Approximate values: calculated results with some random noise added.

According to approximate HSE06 hybrid DFT, the binding energy (positive if they attract) (between neutral defects) for the (Mg$_\text{Hf}$ + N$_\text{O}$) complex in baddeleyite-type HfO$_{2}$ equals about 2.86 eV.
Entry for Si-site Sn at the junction of amorphous Ti$_{0.50}$(Si,Ge)0.50 with Si$_{0.5}$Ge$_{0.5}$ (sample no. 13, layer 5, site no. 1, local environment: 3 Ge, 1 Si): approximate HSE06+SOC shift of the electron barrier = about -0.12 eV.
For the segregation energy (from the interior of Si) for Na_i at the Ge/Si(110) heterointerface (incorporated dose: 0.8x10^14 at/cm2), the approximate r2SCAN meta-GGA value is about -0.4 eV.
[approximate r2SCAN meta-GGA] The migration barrier (in all three dimensions) for Si-vacancy-assisted migration of Si-site Ge in SiC (F$\bar{4}$3m, 3C, charge state 0, unpaired electrons: 2) is 4.50 eV.
The short answer is that the approximate HSE06 hybrid DFT metastable transition level below conduction band (+2/+1) for the (F$_\text{N}$ + P$_\text{N}$) complex in wurtzite GaN is 0.9 eV.
For reference, the approximate r2SCAN with HSE06 band edges hole barrier for La2Ni3 on H-terminated diamond(001) (remark: this method failed its lab check) is 2.3 eV.
System: P migration by the vacancy mechanism in AlN (P63mc, wurtzite, on N's site, paired with a vacancy of N, charge +1); functional: approximate r2SCAN meta-GGA; top of the highest hop in which the guest moves: 3.93 eV.
In this work, the segregation energy (from the interior of Si) for Te incorporated on Ge or Si sites at the boundary between the Ge layer and the underlying Si(001) (incorporated dose: 1.69x10^14 at/cm2) at the approximate HSE06 hybrid DFT level is about 0.03 eV.
The approximate r2SCAN meta-GGA data give the segregation energy (from the interior of Al0.25Ga0.75N) for Al- or Ga-site Mg at the Al$_{0.25}$Ga$_{0.75}$N-on-GaN(0001) interface (incorporated dose: 2.85x10^14 at/cm2) as -0.09 eV.
Note on interstitial H at the GaAs/Ge(001) interface (incorporated dose: 0.78x10^14 at/cm2) (remark: another sort of site lies lower): segregation energy (from the interior of Ge) with approximate r2SCAN meta-GGA is about -0.22 eV.
Note on P on Si's site next to P on Si's site in ZrSiO4 (I41/amd): binding energy (positive if they attract) (between neutral defects) with approximate HSE06 hybrid DFT is about 0.8 eV.
Next is Zr migration by the vacancy mechanism in TiO2 (I41/amd, anatase, on Ti's site, paired with a vacancy of Ti, charge -4) (remark: The r2SCAN search in 96 sites also met a path whose top is at only about 2.0 eV), where approximate r2SCAN meta-GGA puts the top of the highest hop in which the guest moves at 2.45 eV.
In the case of the (Ga$_\text{Si}$ + N$_\text{C}$) complex in 4H-SiC (P6$_{3}$mc), the lowest energy found relative to the nearest pair (charge 0, 3.62 Å apart) from approximate r2SCAN meta-GGA is 0.6 eV.
